Estimates for ideal, clean interfaces

At the ML-r²SCAN+rVV10 level, Cu (001) on top of NbB (010) (CrB type) (remark: this method has passed no lab check, and failed one on pairs that react) shows an interfacial work of separation of 3.61 J m⁻².
At the ML-r²SCAN+rVV10 level, Im-3m Ta (110)/Pbam Y4C5 (100) shows an interfacial work of separation of 2.22 J m⁻².